Properties predicted by machine learning for possibly hypothetical materials (not first-principles results).

With ML-r2SCAN+U, we obtain for Ca3WFe2(CO3)6 (P-1) a C66 of 36.8 GPa.

Calculations on Mg3Cu3Bi3Te10Pd2 (P4mm) with ML-r2SCAN+rVV10 yield a C66 of 19.4 GPa.